## BeSe (space group F-43m), Be migration by the interstitial mechanism, charge: 2, path: the easiest
ML-r2SCAN on a learned potential's paths results
migration energy: 0.55 eV

## Na5Cu6NiO7 (space group Cmcm), Ni migration by the vacancy mechanism, charge: 2, path: the easiest
ML-r2SCAN on a learned potential's paths results
migration energy: 1.51 eV

## rhombohedral AlSi₆P (space group R3m, no. 160), Alᵢ migration, ion charge: 2, path: the easiest
ML-r2SCAN on a learned potential's paths results
migration energy: 0.63 eV

## LaAsTe3 (space group Pna21), La migration by the vacancy mechanism, charge: 3, path: the easiest
ML-r2SCAN on a learned potential's paths results
migration energy: 1.55 eV

## Bi2Te2S (space group R-3m), Bi migration by the vacancy mechanism, charge: 3, path: the easiest
ML-r2SCAN+rVV10 on a learned potential's paths results
migration energy: 1.37 eV

## monoclinic zirconium dioxide (ZrO₂) (space group P2₁/c, no. 14), O vacancy (Va_O) diffusion, ion charge: -2, path: the easiest
ML-r2SCAN on a learned potential's paths results
migration energy: 0.80 eV

## monoclinic Tb₅O₄(SO₃)₂Br₃ (space group C2/m, no. 12), Br vacancy (Va_Br) diffusion, ion charge: -1, path: the easiest
ML-r2SCAN on a learned potential's paths results
migration energy: 0.86 eV

## fluorite-type radium fluoride, Fᵢ migration, ion charge: -1, path: the easiest
ML-r2SCAN on a learned potential's paths results
migration energy: 0.52 eV

## cubic MnZn₇ (space group Fm-3m, no. 225), Zn vacancy (Va_Zn) diffusion, path: the easiest
ML-r2SCAN on a learned potential's paths results
migration energy: 0.34 eV

## orthorhombic Ga₄P₃N (space group Amm2, no. 38), N vacancy (Va_N) diffusion, path: the easiest
ML-r2SCAN on a learned potential's paths results
migration energy: 2.34 eV

## tetragonal iridium(IV) sulfide (IrS₂) (space group P4₂/mnm, no. 136), S vacancy (Va_S) diffusion, path: the easiest
ML-r2SCAN on a learned potential's paths results
migration energy: 2.41 eV

## orthorhombic Sr₂Pd₂Ge (space group Fdd2, no. 43), Sr vacancy (Va_Sr) diffusion, path: the easiest
ML-r2SCAN on a learned potential's paths results
migration energy: 0.55 eV

## monoclinic ScCr₂S₄ (space group C2/m, no. 12), S vacancy (Va_S) diffusion, ion charge: -2, path: the easiest
ML-HSE06 on a learned potential's paths results
migration energy: 1.48 eV

## orthorhombic Y₂IrAu₂ (space group Immm, no. 71), Auᵢ migration, path: the easiest
ML-r2SCAN on a learned potential's paths results
migration energy: 0.52 eV

## monoclinic NiCaO (space group C2/m, no. 12), O vacancy (Va_O) diffusion, ion charge: -2, path: the easiest
ML-r2SCAN on a learned potential's paths results
migration energy: 1.65 eV

## tetragonal In₂LaSb₃ (space group I-4m2, no. 119), Sbᵢ migration, path: the easiest
ML-HSE06 on a learned potential's paths results
migration energy: 0.36 eV

## rhombohedral Sr₄PtO₆ (space group R-3c, no. 167), Sr vacancy (Va_Sr) diffusion, ion charge: 2, path: the easiest
ML-r2SCAN on a learned potential's paths results
migration energy: 1.43 eV

## cubic SrAl₃As₇O₁₉ (space group Fm-3m, no. 225), O vacancy (Va_O) diffusion, ion charge: -2, path: the easiest
ML-HSE06 on a learned potential's paths results
migration energy: 0.96 eV

## NbPt6Cd (space group P4/mmm), Pt migration by the vacancy mechanism, path: the easiest
ML-r2SCAN on a learned potential's paths results
migration energy: 1.65 eV

## rhombohedral Sc₄Pt₅Al (space group R3m, no. 160), Pt vacancy (Va_Pt) diffusion, path: the easiest
ML-r2SCAN on a learned potential's paths results
migration energy: 1.34 eV

## orthorhombic samarium borate (SmBO₃) (space group Ibca, no. 73), O vacancy (Va_O) diffusion, ion charge: -2, path: the easiest
ML-r2SCAN on a learned potential's paths results
migration energy: 0.58 eV

## La3In8SbO18 (space group P-4m2), O migration by the vacancy mechanism, charge: 1, path: the easiest
ML-r2SCAN on a learned potential's paths results
migration energy: 0.77 eV

## Zn4Te3Se (space group P-43m), Zn migration by the interstitial mechanism, charge: 2, path: the easiest
ML-HSE06 on a learned potential's paths results
migration energy: 0.52 eV

## trigonal GaSeS (space group P3, no. 143), Gaᵢ migration, ion charge: 2, path: the easiest
ML-HSE06 on a learned potential's paths results
migration energy: 0.56 eV